Surrogate-model predictions

| Crystal | Symmetry | Case | Method | Complex binding energy (Fermi level at the valence band maximum, positive = bound) [eV] |
|---|---|---|---|---|
| α-quartz SiO2 | P3221 | Zr on Si's site next to interstitial C | ML-estimated hybrid DFT (HSE06) | 0.71 |